{"compound": "Ba2GaIn", "space_group": "Fm-3m", "method": "ML-r²SCAN", "absorption of a small sphere in water (700 to 1350 nm) [μm²/μm³]": 6.29}